A fitted model's guesses for materials that may not exist.

ML-HSE06 + SOC gives Zn0.625Hg0.375Te/Hg0.3125Cd0.625Mg0.0625Se0.0625Te0.9375, pseudomorphic on MgTe(001) an estimated first layer's gap of 0.70 eV.
ML-HSE06 + SOC gives AlP/Zn0.375Cd0.25Mg0.375Se0.9375Te0.0625, pseudomorphic on InP(001) an estimated first layer's gap of 1.50 eV.
ML-HSE06 + SOC gives Hg0.5625Cd0.0625Mg0.375Te/Hg0.125Zn0.375Cd0.5Te, pseudomorphic on InSb(110) an estimated first layer's gap of 0.72 eV.
ML-HSE06 + SOC gives AlAs0.5625Sb0.4375/In0.3125Ga0.6875As on In0.375Al0.625As(001) an estimated first layer's gap of 1.51 eV.
ML-HSE06 + SOC gives In0.6875Ga0.3125As/In0.75Al0.25As0.125P0.875 on InP(001) an estimated first layer's gap of 0.476 eV.
ML-HSE06 + SOC gives Ga0.1875Al0.8125As/Ge0.1875Si0.8125, pseudomorphic on Si0.625Ge0.375(001) an estimated first layer's gap of 1.64 eV.
ML-HSE06 + SOC gives In0.5625Al0.4375As0.75Sb0.25/In0.125Ga0.875As0.625Sb0.375, pseudomorphic on In0.046Al0.954Sb(110) an estimated first layer's gap of 0.539 eV.
ML-HSE06 + SOC gives Ga0.25Al0.75As/In0.1875Al0.5Ga0.3125P, pseudomorphic on InP(110) an estimated first layer's gap of 1.58 eV.
ML-HSE06 + SOC predicts that Ga0.125In0.875As/In0.1875Al0.8125As0.5625Sb0.4375, pseudomorphic on AlAs0.5Sb0.5(110) has an estimated first layer's gap of 0.381 eV.
ML-HSE06 + SOC predicts that Al0.8125In0.1875As/In0.8125Ga0.1875As0.6875P0.3125, pseudomorphic on InP(110) has an estimated first layer's gap of 1.77 eV.
ML-HSE06 + SOC gives ZnO/In0.3125Al0.6875N on Cd0.25Zn0.75O(10−10) an estimated first layer's gap of 2.39 eV.
ML-HSE06 + SOC predicts that Sn0.03125Ge0.96875/Ge0.28125Si0.71875, pseudomorphic on Si0.96Ge0.04(001) has an estimated first layer's gap of 0.390 eV.
ML-HSE06 + SOC gives Al0.8125In0.1875P/Al0.5Ga0.5As0.5P0.5, pseudomorphic on InP(001) an estimated first layer's gap of 1.61 eV.
ML-HSE06 + SOC gives Ga0.125In0.875As/In0.125Al0.875As0.9375P0.0625, pseudomorphic on In0.375Al0.625As(001) an estimated first layer's gap of 0.370 eV.
ML-HSE06 + SOC predicts that Ge/AlSb0.25P0.75, pseudomorphic on Si0.875Sn0.125(110) has an estimated first layer's gap of 0.61 eV.
ML-HSE06 + SOC gives Al0.3125In0.6875P/GaP0.6875As0.3125, pseudomorphic on GaAs(001) an estimated first layer's gap of 2.13 eV.
ML-HSE06 + SOC predicts that In0.9375Al0.0625P/In0.875Al0.125As0.125P0.875 on InP(110) has an estimated first layer's gap of 1.47 eV.
ML-HSE06 + SOC predicts that Ga0.0625In0.9375P/In0.625Al0.375As0.875P0.125, pseudomorphic on InP(110) has an estimated first layer's gap of 1.35 eV.
ML-HSE06 + SOC predicts that Si0.625Ge0.34375Sn0.03125/Si0.90625Ge0.09375 on Si0.625Ge0.375(110) has an estimated first layer's gap of 0.89 eV.
ML-HSE06 + SOC predicts that Hg0.0625Zn0.9375Se0.75Te0.25/In0.0625Al0.9375As on AlAs0.6875P0.3125(001) has an estimated first layer's gap of 1.70 eV.
ML-HSE06 + SOC predicts that Ga0.875Al0.125As/Al0.6875In0.3125P, pseudomorphic on In0.25Ga0.75As(001) has an estimated first layer's gap of 1.17 eV.
ML-HSE06 + SOC predicts that InSb/CdSe0.3125Te0.6875 on AlSb(001) has an estimated first layer's gap of 0.131 eV.
ML-HSE06 + SOC predicts that Ga0.0625Al0.9375Sb/GaSb0.9375P0.0625, pseudomorphic on In0.6875Al0.3125As(001) has an estimated first layer's gap of 1.19 eV.
ML-HSE06 + SOC gives Si/Si0.59375Ge0.3125Sn0.09375 on Si0.4375Ge0.5625(001) an estimated first layer's gap of 0.74 eV.